A fitted model's guesses for known or invented materials (not simulated directly).

Calculations on the β-Al0.75In0.5Ga0.75O3–β-(AlxGa1−x)2O3 (x = 0.125) heterointerface (substrate: β-Al1.5Ga0.5O3(001)) with an ML model of a dielectric-dependent hybrid + spin-orbit coupling (remark: this method failed a lab check) yield a VBO (first layer relative to the second layer) of 0.22 eV.
With an ML model of a dielectric-dependent hybrid + spin-orbit coupling, we obtain for the BaZrxTi1−xO3 (x = 0.75)–CaHfxSn1−xO3 (x = 0.5) heterointerface (substrate: PbSnO3(001)) (remark: this method failed a lab check) a VBO (first layer relative to the second layer) of 0.40 eV.
With an ML model of a dielectric-dependent hybrid + spin-orbit coupling, we obtain for Na0.5Ag0.5TaO3/LaLuO3 on BiScO3(001) (remark: this method failed a lab check) a VBO (first layer relative to the second layer) of -0.01 eV.
Calculations on the PbTiO3–PbZrxHf1−xO3 (x = 0.75) heterointerface (substrate: LaAlO3(001)) with an ML model of a dielectric-dependent hybrid + spin-orbit coupling (remark: this method failed a lab check) yield a VBO (first layer relative to the second layer) of 0.26 eV.
Calculations on the β-(AlxGa1−x)2O3 (x = 0.75)–β-AlGaO3 heterointerface (substrate: β-Ga2O3(−201)) with an ML model of a dielectric-dependent hybrid + spin-orbit coupling (remark: this method failed a lab check) yield a VBO (first layer relative to the second layer) of -0.18 eV.
With an ML model of a dielectric-dependent hybrid + spin-orbit coupling, we obtain for the BaSnxTi1−xO3 (x = 0.5)–LaScO3 heterointerface (substrate: NdScO3(001)) (remark: this method failed a lab check) a VBO (first layer relative to the second layer) of -0.24 eV.
With an ML model of a dielectric-dependent hybrid + spin-orbit coupling, we obtain for the β-(AlxGa1−x)2O3 (x = 0.375)–β-(InxGa1−x)2O3 (x = 0.125) heterointerface (substrate: β-AlGaO3(−201)) (remark: this method failed a lab check) a VBO (first layer relative to the second layer) of -0.33 eV.
With an ML model of a dielectric-dependent hybrid + spin-orbit coupling, we obtain for the β-AlxIn1−xGaO3 (x = 0.5)–β-Al0.25In0.5Ga1.25O3 heterointerface (substrate: β-Al0.75Ga1.25O3(−201)) (remark: this method failed a lab check) a VBO (first layer relative to the second layer) of 0.04 eV.
With an ML model of a dielectric-dependent hybrid + spin-orbit coupling, we obtain for the Sr0.5Pb0.5Zr0.25Ti0.75O3–KTaO3 heterointerface (substrate: KNbO3(001)) (remark: this method failed a lab check) a VBO (first layer relative to the second layer) of 0.99 eV.
Calculations on β-Al0.75In0.5Ga0.75O3/β-AlIn0.25Ga0.75O3 on β-Al0.5Ga1.5O3(001) with an ML model of a dielectric-dependent hybrid + spin-orbit coupling (remark: this method failed a lab check) yield a VBO (first layer relative to the second layer) of 0.29 eV.
With an ML model of a dielectric-dependent hybrid + spin-orbit coupling, we obtain for the BaHfxGe1−xO3 (x = 0.5)–KxAg1−xNbO3 (x = 0.5) heterointerface (substrate: SrTiO3(001)) (remark: this method failed a lab check) a VBO (first layer relative to the second layer) of -0.73 eV.
With an ML model of a dielectric-dependent hybrid + spin-orbit coupling, we obtain for the β-(InxGa1−x)2O3 (x = 0.125)–β-AlGaO3 heterointerface (substrate: β-Al0.25In0.25Ga1.5O3(010)) (remark: this method failed a lab check) a VBO (first layer relative to the second layer) of -0.04 eV.
Calculations on Ag0.5Na0.5SbO3/YInO3 on SrTiO3(001) with an ML model of a dielectric-dependent hybrid + spin-orbit coupling (remark: this method failed a lab check) yield a VBO (first layer relative to the second layer) of 0.33 eV.
With an ML model of a dielectric-dependent hybrid + spin-orbit coupling, we obtain for the β-Ga2O3–β-Al1.25In0.5Ga0.25O3 heterointerface (substrate: β-AlGaO3(−201)) (remark: this method failed a lab check) a VBO (first layer relative to the second layer) of -0.17 eV.
With an ML model of a dielectric-dependent hybrid + spin-orbit coupling, we obtain for KTaO3/NaSbO3 on RbTaO3(001) (remark: this method failed a lab check) a VBO (first layer relative to the second layer) of 0.35 eV.
Calculations on the β-Al0.25In0.25Ga1.5O3–β-(AlxGa1−x)2O3 (x = 0.625) heterointerface (substrate: β-Ga2O3(001)) with an ML model of a dielectric-dependent hybrid + spin-orbit coupling (remark: this method failed a lab check) yield a VBO (first layer relative to the second layer) of 0.20 eV.
With an ML model of a dielectric-dependent hybrid + spin-orbit coupling, we obtain for the PbZrO3–BiInxY1−xO3 (x = 0.5) heterointerface (substrate: KNbO3(001)) (remark: this method failed a lab check) a VBO (first layer relative to the second layer) of -0.15 eV.
With an ML model of a dielectric-dependent hybrid + spin-orbit coupling, we obtain for K0.5Na0.5Ta0.25Nb0.75O3/PbTiO3 on LaInO3(001) (remark: this method failed a lab check) a VBO (first layer relative to the second layer) of -0.75 eV.
Calculations on β-Al0.75In0.25GaO3/β-Al1.5Ga0.5O3 on β-LuGaO3(010) with an ML model of a dielectric-dependent hybrid + spin-orbit coupling (remark: this method failed a lab check) yield a VBO (first layer relative to the second layer) of 0.15 eV.
Calculations on the LaAlxSc1−xO3 (x = 0.75)–BaxSr1−xTiO3 (x = 0.5) heterointerface (substrate: NdGaO3(001)) with an ML model of a dielectric-dependent hybrid + spin-orbit coupling (remark: this method failed a lab check) yield a VBO (first layer relative to the second layer) of -0.28 eV.
With an ML model of a dielectric-dependent hybrid + spin-orbit coupling, we obtain for K0.5Na0.5Ta0.5Sb0.5O3/CaTiO3 on NdGaO3(001) (remark: this method failed a lab check) a VBO (first layer relative to the second layer) of -0.75 eV.
With an ML model of a dielectric-dependent hybrid + spin-orbit coupling, we obtain for the AgSbO3–La0.5Bi0.5Al0.25Lu0.75O3 heterointerface (substrate: KTa0.25Sb0.75O3(001)) (remark: this method failed a lab check) a VBO (first layer relative to the second layer) of -0.53 eV.
Calculations on the β-AlxIn1−xGaO3 (x = 0.75)–β-(AlxIn1−x)2O3 (x = 0.75) heterointerface (substrate: β-AlIn0.5Ga0.5O3(010)) with an ML model of a dielectric-dependent hybrid + spin-orbit coupling (remark: this method failed a lab check) yield a VBO (first layer relative to the second layer) of 0.28 eV.
With an ML model of a dielectric-dependent hybrid + spin-orbit coupling, we obtain for the β-Al2O3–β-(AlxGa1−x)2O3 (x = 0.375) heterointerface (substrate: β-Ga2O3(−201)) (remark: this method failed a lab check) a VBO (first layer relative to the second layer) of -0.31 eV.